Approximate values from a learned model for materials that may not exist (not calculations).

crystal, functional, result
cubic KCl(100)/hexagonal BaAgSb(0001) interface, ML-r²SCAN+rVV10 with HSE06 band edges, valence band offset (KCl relative to BaAgSb) -5.82 eV
cubic InSb(100)/tetragonal SrHBr(001) interface, ML-r²SCAN+rVV10 with HSE06 band edges, valence band offset (InSb relative to SrHBr) 2.68 eV
cubic BaTe(100)/orthorhombic AgCu₂PS₄(010) interface, ML-r²SCAN+rVV10 with HSE06 band edges, valence band offset (BaTe relative to AgCu₂PS₄) 0.75 eV
"cubic Si(110)/rhombohedral LiCoO₂(10-14) interface, fit 2", ML-r²SCAN+rVV10 with HSE06 band edges, valence band offset (Si relative to LiCoO₂) 1.93 eV